# Learned estimates of DFT results

| crystal | space group | case | method | remark | result |
|---|---|---|---|---|---|
| amorphous Ge11Sb7S74Se8 | - | - | ML-DFT-HSE06 | a learned potential made the glass | estimated Eg excluding tail states 2.67 eV |
| YOF | P4/nmm | neutral F vacancy, F-rich | ML-DFT-r2SCAN | - | defect formation enthalpy ΔHf 6.79 eV |
| K3RbTe2 | P-4m2 | - | ML-r2SCAN+rVV10 | - | effective mass of holes 5.5 m₀ |
| Lu₃Si₃GeBi₂Te₅ | R3 | - | ML-DFT-r2SCAN | - | resistivity ρ at 300 K 52 μΩ cm |
| Ag2MgHf(PO4)2(SeO4) | Cc | - | ML-PBE0 | - | heat of formation -1.96 eV per atom |
| Sb₂Te₉As₆Se₃ | I4mm | As(Te) | ML-r2SCAN+rVV10 with HSE06 band edges | further charges may be stable | trap level Et − Ev (0/-) 0.00 eV |
| Tb₃DyMn₃FeSi₄ | P4/nmm | - | ML-DFT-r2SCAN | - | resistivity ρ at 300 K 122 μΩ cm |
| amorphous S-Sb (29 at.% Sb, balance S) | - | - | ML-r2SCAN+D3 | a learned potential made the glass | estimated Eg excluding tail states 1.42 eV |